According to ML-HSE06 with spin-orbit coupling where it matters, averaged at 300 K, over all directions, Hg₂VSe₃ (C2/m) (carriers: holes) has an average hole effective mass (HSE06) of 1.09 m₀.
According to ML-r2SCAN, V_{Cd}× in ordered Mg₀.₈Cd₀.₂S (R3̄m) (Cd-rich regime) has an E_form of 3.12 eV.
According to ML-r²SCAN+rVV10 with HSE06 band edges, MoS₂ monolayer supported on Pt(111) (remark: this method failed a lab check) has an n-type barrier height of 0.88 eV.
At the ML-HSE06 + spin-orbit coupling level, Ge/Si0.40625Ge0.59375 on Si0.75Ge0.25(001) (remark: this method failed a lab check) shows a CBO (second layer − the first layer) of -0.17 eV.
At the ML-r2SCAN level, Ag₃ScS₃ (R3c) shows an optical permittivity ε_opt of 7.80.
According to ML-r2SCAN, the (100) surface of Sn3Rh13 (Im-3m) has a surface energy γ of 2.08 J m-2.
According to ML-r2SCAN, ThMnAl4 (Cmcm) has a plasma frequency of 2.99 eV.
At the ML-r²SCAN+rVV10 level, tetragonal CuAu(101) on a cubic Si(110) substrate (remark: this method failed a lab check) shows a work per unit area to separate the interface into two free surfaces of 2.51 J m-2.
According to ML-r2SCAN, ScRh3 on CdS(000-1) has a specific interface energy γ_i of -0.43 J m-2.
According to ML-r²SCAN+rVV10, Si₃GeSe₇ (F222) has an orientation-averaged linear expansion coefficient α(300 K) of 13.4 ppm/K.
At the ML-r²SCAN with hybrid band edges level, amorphous Er0.6Ga0.4O1.5 on Si (remark: a learned potential made the glass; this method failed a lab check; 4f levels left out) shows an electron barrier height of 0.95 eV.
According to ML-PBEsol, CsMn₅Sb₁₂Rh₅ (P1̄) has an incompressibility of 81 GPa.
At the ML-r2SCAN level, the (201) facet of Mg₂OS (P4̄m2) shows a surface energy γ of 0.98 J m-2.
At the ML model of a dielectric-dependent hybrid + spin-orbit coupling level, Na₀.₅Ag₀.₅NbO₃/LaGaO₃, (001) orientation, at the in-plane lattice constant of LaLuO₃ (remark: this method failed a lab check) shows a CBO (second layer − the first layer) of 1.95 eV.
At the ML-r²SCAN with HSE06 band edges level, β-Ga₂O₃(001) with a V₂C overlayer (remark: this method failed a lab check) shows an n-type barrier height of 0.07 eV.
At the ML-r2SCAN level, Vac_{Rh}× in Mg₂VRh₃ (Cmmm) (Rh-rich regime) shows an E_form of 2.07 eV.